Estimated by a model fitted to DFT

Calculations on Cmcm TiSi2(010) on R-3 MnTiO3(10-14) with estimated r2SCAN+rVV10 (remark: this method failed a lab check: work of separation) yield a separation work of 1.8 J/m².
Calculations on Fm-3m Pt(100) on Fm-3m LaN(100) with estimated r2SCAN+rVV10 (remark: this method failed a lab check: work of separation) yield a separation work of 2.66 J/m².
With estimated r2SCAN+rVV10, we obtain for K (110) bonded to Ta$_{2}$C (0001) (remark: this method has passed no lab check, and failed one on pairs that react) an ideal work of separation (W$_{sep}$) of 1.01 J/m².
With estimated r2SCAN+rVV10, we obtain for KMgF$_{3}$ (100) (Pm$\bar{3}$m) deposited on ZnSnAs$_{2}$ (110) (I$\bar{4}$2d) a separation work of 0.36 J/m².
Calculations on Ti$_{8}$C$_{5}$ (0001) (R$\bar{3}$m) deposited on FeNi (001) (P4/mmm) with estimated r2SCAN+rVV10 yield a separation work of 4.98 J/m².
With estimated r2SCAN+rVV10, we obtain for P63/mmc Mg(10-10) on I41/amd SrCu2O2(100) (remark: this method failed a lab check: work of separation) a separation work of 1.21 J/m².
Calculations on P63/mmc Ti2GaN(0001) on Im-3m Fe(111) with estimated r2SCAN+rVV10 yield a separation work of 4.45 J/m².
Calculations on Li$_{2}$Te (110) (Fm$\bar{3}$m) deposited on KCl (100) (Fm$\bar{3}$m) with estimated r2SCAN+rVV10 yield a separation work of 0.32 J/m².
Calculations on Pd (111) bonded to CaF$_{2}$ (111) with estimated r2SCAN+rVV10 (remark: this method failed a lab check: a work of adhesion's change between two substrates) yield an ideal work of separation (W$_{sep}$) of 0.57 J/m².
With estimated r2SCAN+rVV10, we obtain for Ru (0001) bonded to V-terminated V$_{3}$Si (001) (remark: this method has passed no lab check, and failed one on pairs that react) an ideal work of separation (W$_{sep}$) of 5.11 J/m².
With estimated r2SCAN+rVV10, we obtain for SrF$_{2}$ (111) (Fm$\bar{3}$m) deposited on HfS$_{3}$ (001) (P2$_{1}$/m) a separation work of 0.29 J/m².
With estimated r2SCAN+rVV10, we obtain for Ti$_{6}$O (0001) (P$\bar{3}$1c) deposited on LaNi$_{2}$ (111) (Fd$\bar{3}$m) a separation work of 3.02 J/m².
Calculations on Fm-3m CoSi2(110) on Pnma CaTiO3(001) with estimated r2SCAN+rVV10 (remark: this method failed a lab check: work of separation) yield a separation work of 1.82 J/m².
With estimated r2SCAN+rVV10, we obtain for MgGeAs$_{2}$ (110) (I$\bar{4}$2d) deposited on CdBr$_{2}$ (0001) (P6$_{3}$mc) [4H polytype] a separation work of 0.17 J/m².
Calculations on Fm-3m HfN(100) on P-3m1 MgCl2(0001) with estimated r2SCAN+rVV10 (remark: this method failed a lab check: work of separation) yield a separation work of 0.59 J/m².
Calculations on Mo$_{3}$Si (110) (Pm$\bar{3}$n) deposited on NaCl (110) (Fm$\bar{3}$m) with estimated r2SCAN+rVV10 (remark: this method failed a lab check: work of separation) yield a separation work of 1.01 J/m².
With estimated r2SCAN+rVV10, we obtain for V$_{3}$Sn (100) (Pm$\bar{3}$n) deposited on TiSi (210) (Pnma) a separation work of 3.55 J/m².
With estimated r2SCAN+rVV10, we obtain for Pt$_{3}$Si (110) (C2/m) deposited on W$_{2}$B (211) (I4/mcm) a separation work of 4.46 J/m².
With estimated r2SCAN+rVV10, we obtain for Al (100) (Fm$\bar{3}$m) deposited on CaGeN$_{2}$ (001) (I$\bar{4}$2d) (remark: this method failed a lab check: work of separation) a separation work of 2.15 J/m².
With estimated r2SCAN+rVV10, we obtain for Fm-3m LaH2(111) on Pm-3m BaSnO3(100) (remark: this method failed a lab check: work of separation) a separation work of 2.69 J/m².
Calculations on InI (001) (Cmcm) deposited on SnS$_{2}$ (0001) (P$\bar{3}$m1) with estimated r2SCAN+rVV10 yield a separation work of 0.26 J/m².
With estimated r2SCAN+rVV10, we obtain for R-3m Bi(0001) on Pm-3m YPd3(111) a separation work of 1.4 J/m².
Calculations on ThRh$_{3}$ (100) (Pm$\bar{3}$m) deposited on Cu$_{3}$Al (001) (Pmmn) with estimated r2SCAN+rVV10 yield a separation work of 4.09 J/m².
Calculations on P63/mcm Zr5Si3(10-10) on F-43m CdTe(110) with estimated r2SCAN+rVV10 (remark: this method failed a lab check: work of separation) yield a separation work of 1.86 J/m².
With estimated r2SCAN+rVV10, we obtain for CoSn$_{2}$ (100) (I4/mcm) deposited on Au (111) (Fm$\bar{3}$m) a separation work of 1.79 J/m².
Calculations on Re(0001) on Ti-ended Ti3AlC2(0001) (312 MAX structure) with estimated r2SCAN+rVV10 (remark: this method has passed no lab check, and failed one on pairs that react) yield an ideal work of separation (W$_{sep}$) of 5.17 J/m².
With estimated r2SCAN+rVV10, we obtain for V (110) bonded to graphite-structured C (0001) (remark: this method failed its lab check) an ideal work of separation (W$_{sep}$) of 1.75 J/m².
With estimated r2SCAN+rVV10, we obtain for CuAu (101) (P4/mmm) deposited on Si (100) (Fd$\bar{3}$m) (remark: this method failed a lab check: work of separation) a separation work of 2.34 J/m².
Calculations on Ir (001) bonded to WO$_{2}$ (100) with estimated r2SCAN+rVV10 (remark: this method has passed no lab check, and failed one on pairs that react) yield an ideal work of separation (W$_{sep}$) of 2.47 J/m².
Calculations on Ir$_{2}$P (110) (Fm$\bar{3}$m) deposited on Ga$_{2}$Se$_{3}$ (010) (Cc) with estimated r2SCAN+rVV10 (remark: this method failed a lab check: work of separation) yield a separation work of 1.6 J/m².
Calculations on Fm-3m Al(111) on Pnma CaTiO3(001) with estimated r2SCAN+rVV10 (remark: this method failed a lab check: work of separation) yield a separation work of 1.22 J/m².
Calculations on P63/mmc Tc(0001) on R-3m RbErS2(10-14) with estimated r2SCAN+rVV10 (remark: this method failed a lab check: work of separation) yield a separation work of 1.34 J/m².